Neural-network predictions for materials that may not exist.

| crystal | symmetry | method | hole mass [m₀] |
|---|---|---|---|
| C4Li14Cl2NO8Sm | P2_1 | ML-r2SCAN+rVV10 | 8.8 |
| AgVO(AsO4) | P2_1/c | ML-r2SCAN+U | 8.7 |
| K2LiTe2AtPt | P-1 | ML-r2SCAN+rVV10 | 1.10 |
| (ClO2)BF4 | Cc | ML-r2SCAN+rVV10 | 26.8 |
| C2H10N2La2O16S4 | P-1 | ML-r2SCAN+rVV10 | 15.8 |
| Ca2Al10C7S3 | P-4m2 | ML-DFT-r2SCAN | 0.85 |
| K6OTe2 | P-3m1 | ML-r2SCAN+rVV10 | 5.9 |
| CoTl2CO6 | R3 | ML-r2SCAN+U | 3.8 |